compound	functional	remark	result
Al₀.₂₅Ga₀.₇₅As/Hg₀.₂₅Zn₀.₇₅S interface on ZnSe(001)	ML-HSE06 with spin–orbit coupling	this method failed a lab check	band offset VBM(Al₀.₂₅Ga₀.₇₅As) − VBM(Hg₀.₂₅Zn₀.₇₅S) 1.02 eV
Cd0.25Zn0.75O/In0.25Al0.75N on Al0.5Ga0.5N(0001)	ML-HSE06 with spin–orbit coupling	this method failed a lab check	band offset VBM(Cd₀.₂₅Zn₀.₇₅O) − VBM(In₀.₂₅Al₀.₇₅N) 0.42 eV
In₀.₄₃₇₅Ga₀.₅₆₂₅Sb/In₀.₀₆₂₅Ga₀.₉₃₇₅As₀.₁₂₅Sb₀.₈₇₅ interface on GaSb(001)	ML-HSE06 with spin–orbit coupling	this method failed a lab check	band offset VBM(In₀.₄₃₇₅Ga₀.₅₆₂₅Sb) − VBM(In₀.₀₆₂₅Ga₀.₉₃₇₅As₀.₁₂₅Sb₀.₈₇₅) 0.17 eV
In0.3125Ga0.6875P/In0.25Al0.75As on AlP(001)	ML-HSE06 with spin–orbit coupling	this method failed a lab check	band offset VBM(In₀.₃₁₂₅Ga₀.₆₈₇₅P) − VBM(In₀.₂₅Al₀.₇₅As) -0.23 eV
Al₀.₆₈₇₅Ga₀.₃₁₂₅P/GaAs interface on In₀.₃₇₅Ga₀.₆₂₅As(001)	ML-HSE06 with spin–orbit coupling	this method failed a lab check	band offset VBM(Al₀.₆₈₇₅Ga₀.₃₁₂₅P) − VBM(GaAs) -0.62 eV
In₀.₈₇₅Al₀.₁₂₅P/Al₀.₀₆₂₅Ga₀.₉₃₇₅As interface on GaAs(001)	ML-HSE06 with spin–orbit coupling	this method failed a lab check	band offset VBM(In₀.₈₇₅Al₀.₁₂₅P) − VBM(Al₀.₀₆₂₅Ga₀.₉₃₇₅As) -0.36 eV
In0.1875Ga0.8125As0.6875Sb0.3125/Zn0.4375Cd0.5625S on GaAs0.3125Sb0.6875(001)	ML-HSE06 with spin–orbit coupling	this method failed a lab check	band offset VBM(In₀.₁₈₇₅Ga₀.₈₁₂₅As₀.₆₈₇₅Sb₀.₃₁₂₅) − VBM(Zn₀.₄₃₇₅Cd₀.₅₆₂₅S) 1.51 eV
Al₀.₈₇₅Ga₀.₁₂₅As/In₀.₈₁₂₅Al₀.₁₈₇₅As₀.₆₈₇₅Sb₀.₃₁₂₅ interface on GaP₀.₃₇₅Sb₀.₆₂₅(001)	ML-HSE06 with spin–orbit coupling	this method failed a lab check	band offset VBM(Al₀.₈₇₅Ga₀.₁₂₅As) − VBM(In₀.₈₁₂₅Al₀.₁₈₇₅As₀.₆₈₇₅Sb₀.₃₁₂₅) -0.79 eV
In₀.₅Ga₀.₅P/In₀.₁₂₅Al₀.₈₇₅As interface on Sn₀.₅Ge₀.₅(001)	ML-HSE06 with spin–orbit coupling	this method failed a lab check	band offset VBM(In₀.₅Ga₀.₅P) − VBM(In₀.₁₂₅Al₀.₈₇₅As) 0.09 eV
Ge/Hg₀.₃₁₂₅Zn₀.₆₈₇₅S₀.₆₈₇₅Se₀.₃₁₂₅ interface on Ge(001)	ML-HSE06 with spin–orbit coupling	this method failed a lab check	band offset VBM(Ge) − VBM(Hg₀.₃₁₂₅Zn₀.₆₈₇₅S₀.₆₈₇₅Se₀.₃₁₂₅) 1.36 eV
In₀.₃₇₅Al₀.₆₂₅P/In₀.₃₁₂₅Al₀.₆₈₇₅As₀.₁₂₅P₀.₈₇₅ interface on InP(001)	ML-HSE06 with spin–orbit coupling	this method failed a lab check	band offset VBM(In₀.₃₇₅Al₀.₆₂₅P) − VBM(In₀.₃₁₂₅Al₀.₆₈₇₅As₀.₁₂₅P₀.₈₇₅) -0.05 eV
GaAs0.125P0.875/GaAs0.4375P0.5625 on AlAs0.3125P0.6875(001)	ML-HSE06 with spin–orbit coupling	this method failed a lab check	band offset VBM(GaAs₀.₁₂₅P₀.₈₇₅) − VBM(GaAs₀.₄₃₇₅P₀.₅₆₂₅) -0.12 eV